Crystal & Space group & Case & Theory & Remark & Result \\
\hline
Ti3V5C3(001) & P4/mmm & - & ML-r²SCAN & - & surface energy γ 2.22 J/m^2 \\
TlLiS2(100) & I-42d & - & ML-r2SCAN+rVV10 & - & ionisation energy 6.18 eV \\
largely disordered TiBa on amorphous HfO2 & - & - & ML-r²SCAN & a learned potential made the glass & unrelaxed W_sep 3.06 J/m^2 \\
orthorhombic perovskite PrTiO3 & - & - & ML-r²SCAN & - & shear modulus G 72 GPa \\
P63/mmc Ti2AlC(0001) on Ama2 Sr2SnS4(010) & - & - & ML-r2SCAN+rVV10 & this method failed a lab check & work of interfacial separation 2.93 J/m^2 \\
P21/m PbTi3O7(100) on I-42d ZnGeN2(100) & - & - & ML-r2SCAN+rVV10 with HSE06 band edges & - & valence band offset (PbTi3O7 relative to ZnGeN2) -0.43 eV \\
Y2Sc4Te12Pb3 & Cm & - & ML-r²SCAN & - & ion-clamped dielectric constant (r²SCAN) 11.3 \\
MgCdS2 & P3m1 & C on S's site, in the growth that favours it most & ML-r2SCAN+rVV10 with HSE06 band edges & further charges may be stable & formation energy (EF = Eg/2) 4.45 eV \\
Si0.09375Ge0.90625/AlAs0.125P0.875 on In0.1875Ga0.8125P(110) & - & - & ML-HSE06+SOC & this method failed a lab check & conduction band offset (AlAs0.125P0.875 relative to Si0.09375Ge0.90625) -0.21 eV \\
Ti3AlC2 on Si(110) & - & - & ML-r²SCAN & - & interface energy per unit area -0.94 J/m^2 \\
LiTl2InF6 & Fm-3m & - & ML-r²SCAN & - & electron band mass 0.57 m0 \\
In3Sc on amorphous ZrO2 & - & - & ML-r²SCAN & a learned potential made the glass & unrelaxed W_sep 1.76 J/m^2 \\
CuAu(101)/LaOBr(001) interface & - & - & ML-r2SCAN+rVV10 & this method failed a lab check & work of separation (WoS) 0.38 J/m^2 \\
Sn3GeO8 & Immm & tin-site antimony & ML-DD-RSH-CAM & further charges may be stable & transition level ε(+1/0) measured from the VBM 4.12 eV \\
Y3Fe on amorphous HfO2 & - & - & ML-r²SCAN & a learned potential made the glass & unrelaxed W_sep 3.56 J/m^2 \\
CuAu(101) [P4/mmm]/Ba2ZnN2(110) [I4/mmm] interface & - & - & ML-r2SCAN+rVV10 with HSE06 band edges & this method failed a lab check & n-type Schottky barrier 0.16 eV \\